Surrogate-model predictions

Within ML-predicted r2SCAN+rVV10, Sc2O2S(0001) covered by SrSi6N8(010) is found to have an ideal work of separation (W_sep) of 2.14 J m⁻². the interface between La(001) and polar orthorhombic hafnia-type ZrO2(110) was studied in ML-predicted r2SCAN+rVV10 (remark: this method failed a lab check: a work of adhesion's change between two substrates), where its separation work equals 1.79 J m⁻². Within ML-predicted r2SCAN+rVV10, HgIn(11-20) covered by Ni3Si(100) is found to have an ideal work of separation (W_sep) of 2.78 J m⁻². BaAg2(011) covered by Re(0001) was studied in ML-predicted r2SCAN+rVV10, where its ideal work of separation (W_sep) equals 2.16 J m⁻². Within ML-predicted r2SCAN+rVV10, Pb(001) on TaN(001) (rock salt structure) (remark: this method has passed no lab check, and failed one on pairs that react) is found to have a separation work of 1.02 J m⁻². CaCl2(110) covered by Nb(111) was studied in ML-predicted r2SCAN+rVV10 (remark: this method failed a lab check: work of separation), where its ideal work of separation (W_sep) equals 0.82 J m⁻². Within ML-predicted r2SCAN+rVV10, ThO2(111) covered by Rb2TeCl6(110) is found to have an ideal work of separation (W_sep) of 0.3 J m⁻². Within ML-predicted r2SCAN+rVV10, BaZnOS(010) covered by PtGe2(101) (remark: this method failed a lab check: work of separation) is found to have an ideal work of separation (W_sep) of 0.63 J m⁻². PdGe(101) covered by Ta5B6(010) was studied in ML-predicted r2SCAN+rVV10, where its ideal work of separation (W_sep) equals 3.22 J m⁻². PbO(100) covered by Ta2AlC(0001) was studied in ML-predicted r2SCAN+rVV10 (remark: this method failed a lab check: work of separation), where its ideal work of separation (W_sep) equals 1.28 J m⁻². the interface between Ag(001) and baddeleyite-type HfO2(111) was studied in ML-predicted r2SCAN+rVV10 (remark: this method failed a lab check: a work of adhesion's change between two substrates), where its separation work equals 0.73 J m⁻². Within ML-predicted r2SCAN+rVV10, Pt2Ge3(100) covered by 1T'-MoTe2(001) is found to have an ideal work of separation (W_sep) of 1.54 J m⁻². Within ML-predicted r2SCAN+rVV10, P-3m1 Mg3Sb2(0001) on R-3 CaSnO3(0001) is found to have an ideal work of separation (W_sep) of 1.12 J m⁻². Within ML-predicted r2SCAN+rVV10, I4/mcm Hf2Si(101) on P6/mmm MgB2(0001) is found to have an ideal work of separation (W_sep) of 4.91 J m⁻². Within ML-predicted r2SCAN+rVV10, SrSb2O6(10-11) covered by VTc(110) (remark: this method failed a lab check: work of separation) is found to have an ideal work of separation (W_sep) of 2.84 J m⁻². IrGe(001) covered by MoN(10-10) was studied in ML-predicted r2SCAN+rVV10, where its ideal work of separation (W_sep) equals 2.74 J m⁻². Within ML-predicted r2SCAN+rVV10, Mo5Si3(100) covered by NbSi2(10-10) is found to have an ideal work of separation (W_sep) of 4.35 J m⁻². Within ML-predicted r2SCAN+rVV10, Fm-3m ScSe(100) on Pm-3m CsPbF3(100) (remark: this method failed a lab check: work of separation) is found to have an ideal work of separation (W_sep) of 0.55 J m⁻². Within ML-predicted r2SCAN+rVV10, TmTl(111) covered by WP2(111) is found to have an ideal work of separation (W_sep) of 2.84 J m⁻². Ga2AsP(112) [zincblende (110)] covered by LaRh(010) was studied in ML-predicted r2SCAN+rVV10 (remark: this method failed a lab check: work of separation), where its ideal work of separation (W_sep) equals 1.45 J m⁻². I4/mcm Hf2Si(001) on P6/mmm HfB2(10-11) was studied in ML-predicted r2SCAN+rVV10, where its ideal work of separation (W_sep) equals 4.63 J m⁻². Fm-3m Pd(100) on R-3m Ba3As2O8(01-12) was studied in ML-predicted r2SCAN+rVV10 (remark: this method failed a lab check: work of separation), where its ideal work of separation (W_sep) equals 0.83 J m⁻². Within ML-predicted r2SCAN+rVV10, SrV2O6(001) covered by CuSe2(010) (remark: this method failed a lab check: work of separation) is found to have an ideal work of separation (W_sep) of 0.39 J m⁻². Au(111) on CaSnO3(001) (orthorhombic perovskite structure) was studied in ML-predicted r2SCAN+rVV10 (remark: this method failed a lab check: a work of adhesion's change between two substrates), where its separation work equals 0.97 J m⁻². Ir(111) covered by TaAs(001) was studied in ML-predicted r2SCAN+rVV10, where its ideal work of separation (W_sep) equals 6.33 J m⁻². P63/mmc Ti(0001) on F-43m ZnSe(110) was studied in ML-predicted r2SCAN+rVV10 (remark: this method failed a lab check: work of separation), where its ideal work of separation (W_sep) equals 2.32 J m⁻². Within ML-predicted r2SCAN+rVV10, Pm-3m YB6(110) on P213 ZrOS(110) (remark: this method failed a lab check: work of separation) is found to have an ideal work of separation (W_sep) of 1.6 J m⁻². BaCeO3(001) covered by NbRu(101) was studied in ML-predicted r2SCAN+rVV10 (remark: this method failed a lab check: work of separation), where its ideal work of separation (W_sep) equals 2.27 J m⁻². KNbO3(100) covered by Th(100) was studied in ML-predicted r2SCAN+rVV10 (remark: this method failed a lab check: work of separation), where its ideal work of separation (W_sep) equals 0.66 J m⁻². In2O3(100) covered by BaHI(001) was studied in ML-predicted r2SCAN+rVV10, where its ideal work of separation (W_sep) equals 0.63 J m⁻². InSb(110) covered by AlB2(10-12) was studied in ML-predicted r2SCAN+rVV10 (remark: this method failed a lab check: work of separation), where its ideal work of separation (W_sep) equals 0.95 J m⁻². Within ML-predicted r2SCAN+rVV10, PtSe2(0001) covered by TaAs(101) is found to have an ideal work of separation (W_sep) of 1.03 J m⁻².